{"formula": "triclinic Sr7Y16MgO48", "sg": "P1, No. 1", "xc": "ML-r2SCAN, quasi-harmonic to first order", "r²SCAN orientation-averaged coefficient of linear thermal expansion at 300 K [ppm/K]": 8.0}
{"formula": "rhombohedral MgSi10C10", "sg": "R3m, No. 160", "xc": "ML-r2SCAN meta-GGA", "orientation-averaged linear expansion coefficient α(300 K) [ppm/K]": 2.8}
{"formula": "trigonal titanium monophosphide (TiP)", "sg": "P-3, No. 147", "xc": "ML-r2SCAN meta-GGA", "orientation-averaged linear expansion coefficient α(300 K) [ppm/K]": 8.5}
{"formula": "trigonal LiAlP2Sb6", "sg": "P-31c, No. 163", "xc": "ML-r2SCAN+rVV10, quasi-harmonic to first order", "r²SCAN orientation-averaged coefficient of linear thermal expansion at 300 K [ppm/K]": 15.4}
{"formula": "rhombohedral dysprosium aluminium borate (DyAl3(BO3)4)", "sg": "R32, No. 155", "xc": "ML-r2SCAN, quasi-harmonic to first order", "r²SCAN orientation-averaged coefficient of linear thermal expansion at 300 K [ppm/K]": 4.3}
{"formula": "orthorhombic MgNb3O6", "sg": "Immm, No. 71", "xc": "ML-r2SCAN meta-GGA", "orientation-averaged linear expansion coefficient α(300 K) [ppm/K]": 5.3}
{"formula": "hexagonal molybdenum dinitride (MoN2)", "sg": "P63/mmc, No. 194", "xc": "ML-r2SCAN, quasi-harmonic to first order", "r²SCAN orientation-averaged coefficient of linear thermal expansion at 300 K [ppm/K]": 3.2}
{"formula": "cubic CdZn3Te4", "sg": "P-43m, No. 215", "xc": "ML-r2SCAN+rVV10, quasi-harmonic to first order", "r²SCAN orientation-averaged coefficient of linear thermal expansion at 300 K [ppm/K]": 7.7}
{"formula": "SrAu2F8", "sg": "I422", "xc": "ML-r2SCAN, quasi-harmonic to first order", "r²SCAN orientation-averaged coefficient of linear thermal expansion at 300 K [ppm/K]": 20.2}
{"formula": "GdSiS3", "sg": "R-3", "xc": "ML-r2SCAN, quasi-harmonic to first order", "r²SCAN orientation-averaged coefficient of linear thermal expansion at 300 K [ppm/K]": 10.1}
{"formula": "triclinic Na4TeO5", "sg": "P-1, No. 2", "xc": "ML-r2SCAN meta-GGA", "orientation-averaged linear expansion coefficient α(300 K) [ppm/K]": 21.4}
{"formula": "monoclinic Li9Pa3Pb6S19", "sg": "C2/m, No. 12", "xc": "ML-r2SCAN+rVV10, quasi-harmonic to first order", "r²SCAN orientation-averaged coefficient of linear thermal expansion at 300 K [ppm/K]": 18.5}
{"formula": "trigonal Zr9Ti3Rh5N10", "sg": "P3m1, No. 156", "xc": "ML-r2SCAN meta-GGA", "orientation-averaged linear expansion coefficient α(300 K) [ppm/K]": 7.5}
{"formula": "cubic TiPd3", "sg": "Pm-3m, No. 221", "xc": "ML-r2SCAN meta-GGA", "orientation-averaged linear expansion coefficient α(300 K) [ppm/K]": 11.4}
{"formula": "CaMgFe4Si4", "sg": "P4/m", "xc": "ML-r2SCAN, quasi-harmonic to first order", "r²SCAN orientation-averaged coefficient of linear thermal expansion at 300 K [ppm/K]": 10.9}
{"formula": "tetragonal magnesium ferrite (MgFe2O4)", "sg": "I41/a, No. 88", "xc": "ML-r2SCAN+U", "orientation-averaged linear expansion coefficient α(300 K) [ppm/K]": 6.4}
{"formula": "half-Heusler MgCuSn", "xc": "ML-r2SCAN meta-GGA", "orientation-averaged linear expansion coefficient α(300 K) [ppm/K]": 15.6}
{"formula": "monoclinic Sm2ErYP4", "sg": "P2/m, No. 10", "xc": "ML-r2SCAN, quasi-harmonic to first order", "r²SCAN orientation-averaged coefficient of linear thermal expansion at 300 K [ppm/K]": 9.1}
{"formula": "ScWO4", "sg": "P2/c", "xc": "ML-r2SCAN meta-GGA", "orientation-averaged linear expansion coefficient α(300 K) [ppm/K]": 4.7}
{"formula": "triclinic Ti3Nb3W2O16", "sg": "P-1, No. 2", "xc": "ML-r2SCAN meta-GGA", "orientation-averaged linear expansion coefficient α(300 K) [ppm/K]": 4.4}
{"formula": "orthorhombic TaAu", "sg": "Pnma, No. 62", "xc": "ML-r2SCAN, quasi-harmonic to first order", "r²SCAN orientation-averaged coefficient of linear thermal expansion at 300 K [ppm/K]": 9.2}
{"formula": "rhombohedral Ta4NbV3Se16", "sg": "R-3m, No. 166", "xc": "ML-r2SCAN+rVV10, quasi-harmonic to first order", "r²SCAN orientation-averaged coefficient of linear thermal expansion at 300 K [ppm/K]": 12.0}
{"formula": "tetragonal Cu4TiS4", "sg": "I-42m, No. 121", "xc": "ML-r2SCAN meta-GGA", "orientation-averaged linear expansion coefficient α(300 K) [ppm/K]": 12.7}
{"formula": "orthorhombic Ra3AcIn3O9", "sg": "C2221, No. 20", "xc": "ML-r2SCAN+rVV10, quasi-harmonic to first order", "r²SCAN orientation-averaged coefficient of linear thermal expansion at 300 K [ppm/K]": 10.3}
{"formula": "cubic Tl4AsP3", "sg": "P-43m, No. 215", "xc": "ML-r2SCAN+rVV10", "orientation-averaged linear expansion coefficient α(300 K) [ppm/K]": 6.0}
{"formula": "tetragonal Mg3Pd3Al2", "sg": "P4/mmm, No. 123", "xc": "ML-r2SCAN, quasi-harmonic to first order", "r²SCAN orientation-averaged coefficient of linear thermal expansion at 300 K [ppm/K]": 16.7}
{"formula": "orthorhombic Sr3MgGeN4", "sg": "Pnna, No. 52", "xc": "ML-r2SCAN meta-GGA", "orientation-averaged linear expansion coefficient α(300 K) [ppm/K]": 10.1}
{"formula": "orthorhombic CaMn15O16", "sg": "Cmmm, No. 65", "xc": "ML-r2SCAN, quasi-harmonic to first order", "r²SCAN orientation-averaged coefficient of linear thermal expansion at 300 K [ppm/K]": 11.5}
{"formula": "CsLiZnGeP4", "sg": "I-4", "xc": "ML-r2SCAN+rVV10, quasi-harmonic to first order", "r²SCAN orientation-averaged coefficient of linear thermal expansion at 300 K [ppm/K]": 15.3}
{"formula": "hexagonal PrSnIn", "sg": "P-62m, No. 189", "xc": "ML-r2SCAN meta-GGA", "orientation-averaged linear expansion coefficient α(300 K) [ppm/K]": 15.3}
{"formula": "cubic YIn3", "sg": "Pm-3m, No. 221", "xc": "ML-r2SCAN+rVV10, quasi-harmonic to first order", "r²SCAN orientation-averaged coefficient of linear thermal expansion at 300 K [ppm/K]": 16.7}
{"formula": "cubic Au3Ni6Al2", "sg": "Im-3m, No. 229", "xc": "ML-r2SCAN, quasi-harmonic to first order", "r²SCAN orientation-averaged coefficient of linear thermal expansion at 300 K [ppm/K]": 13.5}